Estimated by a model fitted to DFT

[ML-r2SCAN+rVV10] Pbcm PbO(100) on Pnnm CaCl2(010): W_sep = 0.21 J m-2
[ML-r2SCAN+rVV10] Ba2HfS4 (001) with an AlP (100) overlayer: W_sep = 0.79 J m-2
[ML-r2SCAN+rVV10] CaHCl (001) with a SrSb2O6 (10-12) overlayer: W_sep = 0.6 J m-2
[ML-r2SCAN+rVV10] Zn (10-10) with a bcc W (100) overlayer: W_sep = 3.65 J m-2
[ML-r2SCAN+rVV10] KMgF3 (100) with a Pt2Si3 (10-10) overlayer (remark: this method failed a lab check: work of separation): W_sep = 0.6 J m-2
[ML-r2SCAN+rVV10] TaON (100) with a Mg (10-10) overlayer (remark: this method failed a lab check: work of separation): W_sep = 1.5 J m-2
[ML-r2SCAN+rVV10] Ta5B6 (010) with a MoSi2 (001) overlayer: W_sep = 4.15 J m-2
[ML-r2SCAN+rVV10] TbHg (100) with a PtSb (10-10) overlayer: W_sep = 2.69 J m-2
[ML-r2SCAN+rVV10] YbPd (110) with a CuAl2 (110) overlayer: W_sep = 2.44 J m-2
[ML-r2SCAN+rVV10] HfGeTe4 (010) with a Pt3Si (10-1) overlayer (remark: this method failed a lab check: work of separation): W_sep = 0.77 J m-2
[ML-r2SCAN+rVV10] Pm-3m ScAl3(110) on Fm-3m Fe3Al(110): W_sep = 3.38 J m-2
[ML-r2SCAN+rVV10] TlSbTe2 (0001) with a Cu3Al (100) overlayer (remark: this method failed a lab check: work of separation): W_sep = 0.61 J m-2
[ML-r2SCAN+rVV10] SrH2 (100) with a WN (0001) overlayer (remark: this method failed a lab check: work of separation): W_sep = 2.43 J m-2
[ML-r2SCAN+rVV10] KSmS2 (10-14) with a tetragonal PbTiO3 (210) overlayer: W_sep = 1.26 J m-2
[ML-r2SCAN+rVV10] Pa (110) with a ZrB12 (100) overlayer: W_sep = 4.4 J m-2
[ML-r2SCAN+rVV10] CuPN2 (101) with a NaCl (100) overlayer: W_sep = 0.67 J m-2
[ML-r2SCAN+rVV10] LaPt2 (110) with a Nb3Sn (110) overlayer: W_sep = 4.65 J m-2
[ML-r2SCAN+rVV10] cubic SrZrO3 (100) with a ScNiSb (110) overlayer: W_sep = 1.75 J m-2
[ML-r2SCAN+rVV10] I4/mcm Nb5Si3(110) on P4/mbm Hf3Ge2(110): W_sep = 3.9 J m-2
[ML-r2SCAN+rVV10] I41/amd ZrSiO4(100) on F-43m TiPtGe(110): W_sep = 1.88 J m-2
[ML-r2SCAN+rVV10] TaB2 (0001) with a Nb (111) overlayer: W_sep = 5.62 J m-2
[ML-r2SCAN+rVV10] BaNbO3 (110) with an IrO2 (101) overlayer: W_sep = 2.42 J m-2
[ML-r2SCAN+rVV10] Rb2S3 (010) with a ZnGeN2 (010) overlayer: W_sep = 0.72 J m-2
[ML-r2SCAN+rVV10] K2SnCl6 (110) with a Sc5Ge3 (10-10) overlayer (remark: this method failed a lab check: work of separation): W_sep = 2.01 J m-2